MgAl2SiN4 (space group Pmn21, orthorhombic), neutral nitrogen vacancy (V_N), N-rich / ML-r2SCAN / defect formation enthalpy ΔHf 6.01 eV
Hf2ZrMoN4 (space group Pbca, orthorhombic), neutral zirconium vacancy (V_Zr), Zr-rich / ML-r2SCAN / defect formation enthalpy ΔHf 3.18 eV
Rb2ZrSi2O7 (space group P21/m), neutral Si vacancy, Si-rich / ML-r2SCAN / defect formation enthalpy ΔHf 12.93 eV
Pm47Dy16Mg (space group Cm), neutral Dy vacancy, Dy-rich / ML-r2SCAN / defect formation enthalpy ΔHf 1.39 eV
RhP (space group Pnma, orthorhombic), neutral rhodium vacancy (V_Rh), Rh-rich / ML-r2SCAN / defect formation enthalpy ΔHf 1.63 eV
MnS (space group P63/mmc), neutral Mn vacancy, Mn-rich / ML-r2SCAN+rVV10 / defect formation enthalpy ΔHf 2.27 eV
Cr4C3 (space group Pm-3m, cubic), neutral carbon vacancy (V_C), C-rich / ML-r2SCAN / defect formation enthalpy ΔHf 0.18 eV
Ag2HgSnTe2S2 (space group C2), neutral S vacancy, S-rich / ML-r2SCAN / defect formation enthalpy ΔHf 1.33 eV
CaCu4O3 (space group Pmma, orthorhombic), neutral oxygen vacancy (V_O), O-rich / ML-r2SCAN / defect formation enthalpy ΔHf 3.10 eV
Pb3Ge2TiO9 (space group P3m1, trigonal), neutral oxygen vacancy (V_O), O-rich / ML-r2SCAN / defect formation enthalpy ΔHf 4.01 eV
TiFeP2 (space group P4/mmm, tetragonal), neutral iron vacancy (V_Fe), Fe-rich / ML-r2SCAN / defect formation enthalpy ΔHf 0.61 eV
CaGeSO6 (space group P312, trigonal), neutral oxygen vacancy (V_O), O-rich / ML-r2SCAN / defect formation enthalpy ΔHf 3.36 eV
Nb4Ag2SbSe9 (space group R-3m, rhombohedral), neutral silver vacancy (V_Ag), Ag-rich / ML-r2SCAN / defect formation enthalpy ΔHf 0.09 eV
CaLa2VO6 (space group R-3, rhombohedral), neutral oxygen vacancy (Vac_O), O-rich / ML-r2SCAN+U / defect formation enthalpy ΔHf 5.17 eV
CuCa2WO6 (space group P21/c), neutral W vacancy, W-rich / ML-r2SCAN / defect formation enthalpy ΔHf 13.62 eV
NaTa2O6 (space group P-31m, trigonal), neutral oxygen vacancy (V_O), O-rich / ML-r2SCAN / defect formation enthalpy ΔHf -0.13 eV
Ba3HgNb2O9 (space group P-3m1, trigonal), neutral oxygen vacancy (V_O), O-rich / ML-r2SCAN / defect formation enthalpy ΔHf 3.09 eV
NbVO4 (space group Pbcn, orthorhombic), neutral oxygen vacancy (Vac_O), O-rich / ML-r2SCAN / defect formation enthalpy ΔHf 5.45 eV
ScIrGa4 (space group Cmcm, orthorhombic), neutral scandium vacancy (V_Sc), Sc-rich / ML-r2SCAN / defect formation enthalpy ΔHf 2.65 eV
Sr4Y3W17 (space group P-43m, cubic), neutral tungsten vacancy (V_W), W-rich / ML-r2SCAN / defect formation enthalpy ΔHf 2.07 eV
Fe12CoGe3 (space group Pm-3m, cubic), neutral cobalt vacancy (V_Co), Co-rich / ML-r2SCAN / defect formation enthalpy ΔHf 1.38 eV
Ag2HgSnSe3S (space group Cm, monoclinic), neutral silver vacancy (V_Ag), Ag-rich / ML-r2SCAN+rVV10 / defect formation enthalpy ΔHf 0.50 eV
Ba2IrPdGe (space group P4/nmm, tetragonal), neutral germanium vacancy (V_Ge), Ge-rich / ML-r2SCAN / defect formation enthalpy ΔHf 3.15 eV
Ba4CaTm2Ni2O13 (space group Cm, monoclinic), neutral nickel vacancy (V_Ni), Ni-rich / ML-r2SCAN / defect formation enthalpy ΔHf 5.41 eV